These calculated values have been blurred a little, so none is exact

When a Sc–Y defect pair (Sc_Al–Y_Al) in wurtzite AlN (space group P63mc, #186) is calculated with approximate HSE06, the association energy for neutral pair from neutral constituents (isolated defects minus complex) is 0.16 eV. When a Ta–H defect pair (Ta_Hf–H_i) in HfO2 (space group Pca21, #29) is calculated with approximate HSE06, the association energy for Ta_Hf^• + H_i′ -> (Ta_Hf–H_i)^× (isolated defects minus complex) is 0.43 eV. When Fe migration by the interstitial mechanism in HfZrO4 (space group Pc) (ordered ferroelectric, charge +3, unpaired electrons: 1) is calculated with approximate r2SCAN (remark: If the spin changes on the way, to 3 unpaired electrons, the barrier in r2SCAN in the smaller cell could be as low as 2.37 eV; If the spin changes on the way, to 5 unpaired electrons, the barrier in r2SCAN could be as low as 2.23 eV; If the spin changes on the way, to 5 unpaired electrons, the barrier in HSE06 could be as low as 2.06 eV), the barrier to migration in the [1 0 0] direction is 2.79 eV. When Mg on Si's site next to interstitial H in 4H-SiC (space group P63mc) is calculated with approximate HSE06, the association energy for Mg_Si′ + H_i^• -> (Mg_Si–H_i)^× (isolated defects minus complex) is 2.07 eV. We ran approximate r2SCAN on migration of the Zr interstitial in wurtzite GaN (space group P63mc, #186) (q = +4) (remark: In r2SCAN a form with the displaced host atom further from the guest, or the host further rearranged, lies up to 0.2 eV below the lowest compact form) and found that its 2D migration barrier in the (0 0 1) plane is 1.32 eV. When an In–vacancy defect pair (In_Cd–V_Cd) in zinc-blende CdTe (space group F-43m, #216) is calculated with approximate HSE06, the association energy for E_F = E_v + E_g/2 (isolated defects minus complex) is 0.8 eV. When a Cl–vacancy defect pair (Cl_S–V_Mo) in 2H-MoS2 (space group P63/mmc, #194) is calculated with approximate HSE06, the charge-state transition level (0/−) referenced to the VBM is 0.34 eV. When a Mg–Ta defect pair (Mg_Zr–Ta_Zr) in monoclinic ZrO2 (space group P21/c, #14) is calculated with approximate HSE06, the association energy for E_F = E_v + E_g/2 (isolated defects minus complex) is 0.74 eV. When Si on Al's site next to a vacancy of Al in theta-Al2O3 (space group C2/m) is calculated with approximate HSE06 (remark: the host may rearrange around Si_Al–v_Al(0)), the association energy for Si_Al^• + V_Al′ -> (Si_Al–V_Al)^× (isolated defects minus complex) is 0.32 eV. We ran approximate HSE06 on a Ga–Pt defect pair (Ga_Si–Pt_Si) in diamond cubic Si (space group Fd-3m, #227) and found that its association energy for neutral pair from neutral constituents (isolated defects minus complex) is 0.87 eV. When a Si-vacancy complex (Si_Ge–V_Ge) in diamond-cubic Ge (space group Fd-3m, #227) is calculated with approximate HSE06, the charge-state transition level (−/2−) under the CBM is 0.68 eV. When a Hf–vacancy defect pair (Hf_Si–V_Si) in α-quartz SiO2 is calculated with approximate HSE06 (remark: Hf_Si–v_Si can rearrange into a lower defect), the association energy for neutral pair from neutral constituents (isolated defects minus complex) is 2.05 eV. When Au migration by the interstitial mechanism in SrTiO3 (space group I4/mcm) (tetragonal, charge +1) is calculated with approximate HSE06, the migration barrier for 3D percolation is 2.08 eV. We ran approximate HSE06 on As migration by the interstitial mechanism in HfSiO4 (space group I41/amd) (zircon-type, charge +3) and found that its migration barrier for 3D percolation is 1.35 eV. We ran approximate HSE06 on a B–B defect pair (B_Ga–B_Ga) in zinc-blende GaAs and found that its association energy for p-type limit, E_F = E_v (isolated defects minus complex) is 0.13 eV. When vacancy-assisted diffusion of substitutional Al on Ti sites in rutile TiO2 (space group P42/mnm, #136) (q = -5) is calculated with approximate HSE06 (remark: The guest and the vacancy have formal charges of one sign, so they may repel, and be kept together only by the definition), the migration barrier for 3D percolation is 1.3 eV.